Machine-learning estimates, not calculations

[ML-predicted r2SCAN+rVV10] BaAgSb(10-10) [P6_3/mmc]/Rb2PtCl6(110) [Fm-3m] junction: separation work = 1.1 J m-2
[ML-predicted r2SCAN+rVV10] Ti5Si3(10-10) [P6_3/mcm]/PaIr3(100) [Pm-3m] junction: separation work = 5.39 J m-2
[ML-predicted r2SCAN+rVV10] BiO2(001) [C2/c]/Pr2O3(0001) [P-3m1] junction: separation work = 2.35 J m-2
[ML-predicted r2SCAN+rVV10] TiB(210) [Pnma]/AlB2(10-11) [P6/mmm] junction: separation work = 3.66 J m-2
[ML-predicted r2SCAN+rVV10] P-62m Pt2Ge(10-10) on P-6m2 MoP(10-10): separation work = 2.64 J m-2
[ML-predicted r2SCAN+rVV10] LuMg(111) [Pm-3m]/Nb2GaC(0001) [P6_3/mmc] junction: separation work = 3.17 J m-2
[ML-predicted r2SCAN+rVV10] R-3 ZnTiO3(10-14) on Pnma P2O5(100): separation work = 0.55 J m-2
[ML-predicted r2SCAN+rVV10] CuTe(001) [Pmmn]/Al2O3(0001) [R-3c] junction (remark: this method failed a lab check: work of separation): separation work = 0.35 J m-2